Values estimated by a neural network for known or invented materials (not first-principles results).

According to ML-r2SCAN+rVV10, Ca$_{5}$Ni$_{3}$ (#72) has a plasma frequency along the direction where it is highest of 2.61 eV.

According to ML-HSE06, MnFeF$_{3}$ (#2) has a Δn of 0.054.

At the ML-r2SCAN + spin-orbit coupling level, Sn(SeH)$_{2}$Se (#44) shows a r2SCAN band gap with spin-orbit coupling of 0.50 eV.

At the ML-HSE06 level, P on In's site in GaInP2 (R3m) (remark: further charges may be stable) shows a transition level ε(+/0) measured down from the CBM of 0.49 eV.